Neural-network predictions for possibly hypothetical materials.

We ran ML-DFT (r2SCAN) on GdAl$_2$Ni$_3$Sn$_2$ [Pm] and found that its predicted E$_g$ (with SOC) is 0.00 eV.

We ran ML-r2SCAN shifted to the HSE06 gap on Zr$_2$FePtSb$_2$ [I-42d] and found that its lowest photon energy with direct absorption coefficient α$_{dir}$ ≥ 1 μm⁻¹ is 2.10 eV.